Estimates, from a fitted model

Each compound, then its ML-estimated atomic volume [Å³]
Ce$_7$Cu$_8$Ge$_{10}$ 19.8
KVH$_2$O$_2$F$_4$ 12.7
AsV$_3$O$_9$ 12.3
SrYCoCuO5 11.9
Zr2N2O 12.3
Ba$_3$SrHo$_2$Sb$_2$O$_{12}$ 14.8
Ce$_3$TiBi$_5$ 29
Rb2CuBr4 34
KNaZrF$_6$ 15.3
Cs$_3$O$_{12}$Se$_3$Yb 19.5
Mg7GeN6 12.0
MnHg(SInN)$_4$ 17.4
WTl2Br6 30
Mn0.95Cd0.05I2 34
KAg$_2$BiS$_3$ 24
K$_2$AsP$_2$H$_3$Se$_7$ 25